Estimates, from a fitted model

# ML-estimated Debye temperature [kelvins]; ML-estimated thermal conductivity [W m⁻¹ K⁻¹]
CdSi₂Ru₂ 380 20.2
Ta1.09Fe0.91P 430 7.6
Au0.3Pt0.7Te2 (P-3m1) 190 4.91
ZnGeO2 330 4.22
Cu₀.₀₂Ag₀.₉₈ intermetallic 230 402
Ti0.867Fe1.2436Co0.2195Sb 380 6.3
barium indium antimonide Ba₂In₅Sb₅ 180 1.07
AlCrGa2O6 650 5.4